Cd₂O₃ (P2₁/c) / ML-r²SCAN / incompressibility: 120 GPa
Ti3Si2N6 (R-3m), (01-15) surface / ML-r²SCAN / workfunction: 4.14 eV
PdZn₉CaSe₆O₃₀ (P4₂nm), nitrogen substituting for oxygen (N_O) / ML-HSE06 (remark: further charges may be stable) / trap level Et − Ev (0/-): 1.95 eV
RhPd₃Sb₄ (P2/m) / ML-r²SCAN / estimated band-gap energy: 0.00 eV